{"formula": "Pt(001) on NbN(110) (rock salt structure)", "xc": "ML-r²SCAN+rVV10", "remark": "this method failed a lab check", "wetting angle θ [degrees]": 50}
{"formula": "SrAu4AgIn", "sg": "I-4m2", "xc": "ML-r²SCAN", "reflectivity (633 nm) [%]": 68}
{"formula": "Sr2AgAu4Sb3", "sg": "P-4m2", "xc": "ML-r²SCAN", "interband part of Im ε(ω) at a photon energy of 5 eV": 6.0}
{"formula": "KAgSiF6", "sg": "P312", "xc": "ML-r²SCAN shifted to the HSE06 gap", "α_dir(589 nm) [per μm]": 0}
{"formula": "Sr3Ti2Ge4O15", "sg": "Cm", "xc": "ML-r²SCAN", "Frohlich constant for electrons": 5}
{"formula": "SrLa3Ir8", "sg": "R3m", "xc": "ML-r²SCAN", "reflectivity (550 nm) [%]": 66}
{"formula": "FePd3O4", "sg": "Pm-3n", "xc": "ML-r²SCAN", "spectral position of the reflectivity minimum [nm]": 501}
{"formula": "Fr2NaMnH6", "sg": "P-3m1", "xc": "ML-r²SCAN", "me* in the ab plane [m0]": 1.6}